Estimates, from a fitted model

For each compound: ML-estimated mean atomic volume [Å³ per atom]; ML-estimated formation enthalpy [eV per atom]
As3H18OsCd6S6O6: 13.92 -0.63
Cs4Zn2Bi2Se7: 34.3 -0.96
AgBr0.9Cl0.1: 24.1 -0.51
Rb2NiCl4(H2S)2: 20.5 -1.06
Ca4LiMo2N7 (P2/c): 14.48 -1.01
Cd2H3NO6 (P-62m): 10.87 -0.93
Ba2AlNbS6: 23.8 -1.74
Ag2CS3 (P21/m): 19.36 -0.04
NdMoO4Cl: 17.02 -2.68
NdBi2FO4 (P4/mmm): 15.72 -2.32
ErNi3B2: 11.22 -0.52
AlAg7Ge4H2Cl4O12: 15.23 -1.26
Al3Si5 (Cmmm): 17.07 0.01
BaBr2(H2O)6: 11.91 -1.27
Fe5SiC (Cmc21): 10.70 -0.14
MnPb6As6S14Se2: 23.8 -0.39